ML estimates for materials that may not exist (not simulated directly)

With ML-HSE06 + SOC, we obtain for the junction between In₀.₅Ga₀.₅As and In₀.₅₆₂₅Ga₀.₄₃₇₅P₀.₃₇₅Sb₀.₆₂₅ on InP(001) (remark: this method failed a lab check) an electron barrier from the first layer into the second of 0.47 eV.